Within ML-HSE, Ba2CaO6Sn [R-3, #148] is found to have an estimated band gap of 1.27 eV.

Within an ML model of an optimally tuned hybrid with spin-orbit coupling, Ca2Cl2O5Ti2 [I4/mmm, #139] is found to have an estimated band gap of 4.39 eV.

Within ML-HSE, CoTcO4Cl [P-1] is found to have an estimated band gap of 2.69 eV.

Within ML-HSE, Ge2IrO12SnSr4 [P3221, #154] is found to have an estimated band gap of 1.66 eV.

Within ML-HSE, Cl6CoGaLi [P-1, #2] is found to have an estimated band gap of 4.29 eV.

Mg3O2S [Cmc21, #36] was studied in ML-HSE, where its estimated band gap equals 4.25 eV.

Within ML-HSE06+D3, Cs2K2STe [Pmma, #51] is found to have an estimated band gap of 2.91 eV.

Within ML-HSE, BaBr3Ca5I9 [Cm, #8] is found to have an estimated band gap of 4.74 eV.

Within ML-HSE, Ge7Re4 [P-4c2, #116] is found to have an estimated band gap of 1.09 eV.

PbCoSiO4 [Cc] was studied in ML-HSE, where its estimated band gap equals 3.94 eV.

Within ML-HSEsol, VSe [Pmmn] is found to have an estimated band gap of 2.12 eV.

Pb2Sb2Te5 [P-3m1] was studied in ML-HSE, where its estimated band gap equals 0.63 eV.

Within ML-HSE06+D3, Sc2Se2Te [P-1, #2] is found to have an estimated band gap of 1.17 eV.

Within ML-G0W0 with spin-orbit coupling, AgF6GeNa [P-31c, #163] is found to have an estimated band gap of 6.70 eV.

Within ML-HSE, Cu2S3Y [Fdd2, #43] is found to have an estimated band gap of 0.00 eV.

Within ML-HSE, C6H8Li2O4 [P-1, #2] is found to have an estimated band gap of 6.39 eV.